Values estimated by a neural network for materials that may not exist

Cr2Na2SiS6 in C2/m
functional: ML-DFT-HSE06
high-frequency dielectric constant ε_∞: 5.87

Zn4MgTe5 in R3m, point defect Zn_Te
functional: ML-r²SCAN+rVV10 with HSE06 band edges
remark: further charges may be stable
(0/1−) level relative to the valence band maximum: 1.51 eV

film of crystalline TiC on ZrO2, with 2 interfacial O atoms per nm²
functional: ML-DFT-r2SCAN
remark: a learned potential made the glass; this method failed a lab check
effective work function of the metal on the dielectric: 3.58 eV

Pd5CuAg3 in P-31m
functional: ML-DFT-r2SCAN
shear modulus μ: 45.3 GPa